Output of a DFT surrogate for real and hypothetical materials (not calculations)

ML-RPBE predicts that Co<sub>5</sub>Ca<sub>7</sub> (0 0 1) [C2/m] has an adsorption energy of OH by RPBE of -1.9 eV.

ML-RPBE gives the (011) surface of LaHfRh [Pnma] an adsorption energy of H by RPBE of -0.7 eV.

an ML model of the study of adsorption in HSE06+D4 (starting from r²SCAN's structures) predicts that Pt<sub>5</sub>In<sub>3</sub> (2 2 1) [C2/c] has an adsorption energy of N by HSE06+D4 of 0.9 eV.

ML-r²SCAN gives ZrPd<sub>9</sub>Te<sub>2</sub> (0 0 1) [P4/mmm] an adsorption energy of Cl by r2SCAN of -0.5 eV.

an ML model of the study of adsorption in HSE06 (starting from r²SCAN's structures) gives Ra<sub>2</sub>CeOsO<sub>6</sub> (10-14) [R-3m] an adsorption energy of H by HSE06 of -1.1 eV.

ML-RPBE predicts that Ga<sub>3</sub>Au<sub>3</sub>Sn (12-30) [P6<sub>3</sub>/m] has an adsorption energy of N by RPBE of 1.0 eV.

an ML model of the study of adsorption in HSE06 (starting from r²SCAN's structures) gives YBO<sub>2</sub>Se (1 0 0) [Cmc2<sub>1</sub>] an adsorption energy of H by HSE06 of 1.1 eV.

ML-RPBE predicts that the (001) surface of C4H4N2OS [P21/c] has an adsorption energy of C by RPBE of 4.6 eV.

ML-r²SCAN predicts that the (20-1) surface of Ca8PtIn2 [C2/m] has an adsorption energy of S by r2SCAN of -3.3 eV.

ML-BEEF-vdW, on RPBE's structures gives ordered Ti<sub>0.5</sub>Zr<sub>0.5</sub>N (1 1 0) [P4/mmm] an adsorption energy of H by BEEF-vdW of 0.0 eV.

ML-r²SCAN gives SrRh<sub>2</sub>As<sub>2</sub> (1 1 0) [I4/mmm] an adsorption energy of CO by r2SCAN of -1.5 eV.

ML-RPBE predicts that the (103) surface of SrPd2SbAs [I4/mmm] has an adsorption energy of C by RPBE of 3.8 eV.

ML-r²SCAN gives the (110) surface of LiMn4N4 [I4/m] an adsorption energy of CH3 by r2SCAN of 0.4 eV.

ML-r²SCAN gives TiTaSbO<sub>6</sub> (3 0 -1) [C2] an adsorption energy of N by r2SCAN of 2.0 eV.

ML-RPBE predicts that Hf<sub>4</sub>CoPd (1 1 2) [P4/mcc] has an adsorption energy of N by RPBE of -2.7 eV.

ML-BEEF-vdW, on RPBE's structures predicts that Dy<sub>2</sub>Fe<sub>12</sub>P<sub>7</sub> (1 0 -1) [Pm] has an adsorption energy of H by BEEF-vdW of -0.7 eV.

an ML model of the study of adsorption in HSE06+D4 (starting from r²SCAN's structures) gives CaIr<sub>2</sub>InSi (1 0 1) [P4/nmm] an adsorption energy of O by HSE06+D4 of -0.6 eV.

an ML model of the study of adsorption in HSE06 (starting from r²SCAN+rVV10's structures) predicts that the (001) surface of Ac5Bi4Se [I4/mmm] has an adsorption energy of H by HSE06 of 0.4 eV.

ML-r²SCAN gives Rh<sub>2</sub>Au (0001) [P-3m1] an adsorption energy of F by r2SCAN of 0.9 eV.

ML-RPBE gives Th<sub>3</sub>K<sub>4</sub>As<sub>4</sub>O<sub>2</sub> (1 0 7) [I4/mmm] an adsorption energy of CO by RPBE of -0.7 eV.

ML-r²SCAN predicts that body-centered cubic Rh (1 1 0) has an adsorption energy of CH3 by r2SCAN of 0.4 eV.

ML-RPBE predicts that Sc<sub>2</sub>Tc<sub>3</sub>Ge (0001) [P6<sub>3</sub>/mmc] has an adsorption energy of N by RPBE of -0.9 eV.

ML-RPBE predicts that SrBa<sub>3</sub>O (0 1 0) [Amm2] has an adsorption energy of H by RPBE of -0.6 eV.

ML-r²SCAN gives CeNiSb (3 3 1) [F-43m] an adsorption energy of F by r2SCAN of -2.6 eV.